Neural-network predictions (not first-principles results):

[ML-DFT (r2SCAN)] Zr₂CoFe₃Si₄ in Pmmn: mean sound speed = 4.33 km s⁻¹
[ML-DFT (r2SCAN)] BaHfSi3O9 in P-6c2: effective mass of holes in the c direction = 1.12 m_e
[ML-r²SCAN+rVV10] R-3m KNdTe2(0001) on Fm-3m CaS(100): potential step due to the interface dipole = -0.39 eV
[ML-r²SCAN+rVV10] Ca4Ba2Sb2Te3 in P-3m1: atomic volume = 36.2 A^3/atom
[ML-DFT (r2SCAN)] Bi₆TiV₂O₁₆ in C2: K/μ = 1.67
[ML-DFT (r2SCAN)] Ga₃Cu₃₃Ni₇Au₅ in P4/mmm: logarithmic derivative of the magnetic moment with respect to volume = 4.43
[ML-DFT (r2SCAN)] xenotime-type europium arsenate: Debye temperature Θ_D based on the mean phonon frequency ⟨ω⟩ = 717 K
[ML-r²SCAN+rVV10] ScGaAg₄Te₃S₂ in P1̄: E_ZPE = 24.7 meV per atom
[ML-r²SCAN+rVV10 with HSE06 band edges] cubic C(100)/defect chalcopyrite ZnIn₂Se₄(100): conduction band lineup (C measured from ZnIn₂Se₄) = 3.08 eV
[ML-r²SCAN+rVV10] Pt(111)–TaB(111) (CrB structure) interface: metal–substrate distance = 1.83 Å
[ML-DFT (r2SCAN)] Pd8P in I4/mmm: imaginary dielectric function ε_2 (interband only) at 5 eV = 5.25
[ML-r²SCAN+rVV10] Ba₃AsN(101̄0) slab in P6₃/mmc: estimated E_g(surface) = 0.95 eV